Q: What does ML-r2SCAN+rVV10 shifted to the HSE06 gap give for H38 N4 O2 Si36 [C2, #5]?
A: The birefringence (λ = 589 nm) is 0.222.

Q: What does ML-r2SCAN+U+rVV10 shifted to the HSE06 gap give for Br4 Co3 I3 Se1 [P1, #1]?
A: The birefringence (λ = 589 nm) is 0.69.

Q: What does ML-r2SCAN+rVV10 shifted to the HSE06 gap give for Cd1 Ge1 S4 Sr1 [Fdd2, #43]?
A: The birefringence (λ = 589 nm) is 0.127.

Task: estimate the ML-r2SCAN+rVV10 shifted to the HSE06 gap result for Cu1 Nd1 Te2 [P2/m, #10].
Answer: birefringence (λ = 589 nm) 0.45

Q: What does ML-r2SCAN shifted to the HSE06 gap+SOC give for S5 Te1 Y4 [C2/m, #12]?
A: The birefringence (λ = 589 nm) is 0.239.

Q: What does ML-r2SCAN shifted to the HSE06 gap give for Cu1 F10 Hf1 K3 [Cmcm, #63]?
A: The birefringence (λ = 589 nm) is 0.048.

Task: estimate the ML-r2SCAN+U shifted to the HSE06 gap result for Hf1 Mn1 Na4 O6 [P-1, #2].
Answer: birefringence (λ = 589 nm) 0.148

Q: What does ML-r2SCAN shifted to the HSE06 gap give for Br1 Er1 Mo1 O4 [P-1, #2]?
A: The birefringence (λ = 589 nm) is 0.149.

Q: What does ML-r2SCAN+rVV10 shifted to the HSE06 gap give for C15H8F5NO [P-1]?
A: The birefringence (λ = 589 nm) is 0.66.

Task: estimate the ML-r2SCAN+U shifted to the HSE06 gap result for Cd1 F7 Mo1 Tl1 [Pma2, #28].
Answer: birefringence (λ = 589 nm) 0.027

Task: estimate the ML-r2SCAN shifted to the HSE06 gap result for F11 Rb1 Sb2 [P21/c, #14].
Answer: birefringence (λ = 589 nm) 0.0075

Task: estimate the ML-r2SCAN shifted to the HSE06 gap result for Ag4 Cd3 F16 Zn1 [C2, #5].
Answer: birefringence (λ = 589 nm) 0.37

Task: estimate the ML-r2SCAN+rVV10 shifted to the HSE06 gap result for C16Cs20MnN8O6 [P-1].
Answer: birefringence (λ = 589 nm) 0.073

Task: estimate the ML-r2SCAN+rVV10 shifted to the HSE06 gap result for Dy1 O6 Sb1 Ti1 [P312, #149].
Answer: birefringence (λ = 589 nm) 0.106

Q: What does ML-r2SCAN shifted to the HSE06 gap give for As1 Ca2 O6 Rb3 [C2/m, #12]?
A: The birefringence (λ = 589 nm) is 0.0235.

Task: estimate the ML-r2SCAN+U shifted to the HSE06 gap result for Ba1 Ni1 O4 Pd1 [Imma, #74].
Answer: birefringence (λ = 589 nm) 0.30